Values estimated by a neural network for materials that may not exist

* P63/mmc Tm(0001) on F-43m ZnS(110): ML-r2SCAN+rVV10 with HSE06 band edges (remark: this method failed a lab check; 4f levels left out) EF − Ev at the interface 2.46 eV
* P63/mmc Nb4AlC3(0001) on P63mc ZnO(0001)A: ML-r2SCAN+rVV10 with HSE06 band edges (remark: this method failed a lab check) EF − Ev at the interface 2.34 eV
* neodymium(0001) contact on rhombohedral lanthanum aluminate (10-14): ML-r2SCAN+rVV10 with HSE06 band edges (remark: this method failed a lab check; 4f levels left out) EF − Ev at the interface 4.50 eV
* ZrIr₃(110) contact on magnesium phosphide (110): ML-r2SCAN+rVV10 with HSE06 band edges (remark: this method failed a lab check) EF − Ev at the interface 1.70 eV
* Fm-3m Ir(111) on P63/mmc WS2(0001): ML-r2SCAN+rVV10 with HSE06 band edges (remark: this method failed a lab check) EF − Ev at the interface 0.74 eV
* indium(001) contact on Ga₇Te₁₀(01-12): ML-r2SCAN+rVV10 with HSE06 band edges (remark: this method failed a lab check) EF − Ev at the interface 0.67 eV
* Im-3m K(110) on Fm-3m MgSe(100): ML-r2SCAN+rVV10 with HSE06 band edges (remark: this method failed a lab check) EF − Ev at the interface 2.74 eV
* trinickel boride (010) contact on hexagonal boron nitride (0001): ML-r2SCAN+rVV10 with HSE06 band edges (remark: this method failed a lab check) EF − Ev at the interface 3.30 eV
* Ta₅B₆(111) contact on Ca₄As₂O(001): ML-r2SCAN+rVV10 with HSE06 band edges (remark: this method failed a lab check) EF − Ev at the interface 1.32 eV
* Pd₂B(110) contact on trigonal silica(01-11): ML-r2SCAN+rVV10 with HSE06 band edges (remark: this method failed a lab check) EF − Ev at the interface 4.23 eV
* Ti₂AlN(0001) contact on potassium tetrafluoroaluminate (001): ML-r2SCAN+rVV10 with HSE06 band edges (remark: this method failed a lab check) EF − Ev at the interface 3.82 eV
* titanium disilicide (010) (Cmcm) contact on yttrium indium oxide (11-20): ML-r2SCAN+rVV10 with HSE06 band edges (remark: this method failed a lab check) EF − Ev at the interface 3.42 eV
* Co₂AlSi₂(0001) contact on aluminum arsenide (110): ML-r2SCAN+rVV10 with HSE06 band edges (remark: this method failed a lab check) EF − Ev at the interface 1.24 eV
* lanthanum monotelluride (100) contact on ScAuSn(110): ML-r2SCAN+rVV10 with HSE06 band edges (remark: this method failed a lab check) EF − Ev at the interface -0.14 eV
* platinum diselenide (0001) contact on ilmenite-type calcium stannate (01-12), coincidence cell 2: ML-r2SCAN+rVV10 with HSE06 band edges (remark: this method failed a lab check) EF − Ev at the interface 2.21 eV
* tantalum phosphide (103) contact on RbErO₂(10-14): ML-r2SCAN+rVV10 with HSE06 band edges (remark: this method failed a lab check; 4f levels left out) EF − Ev at the interface 3.14 eV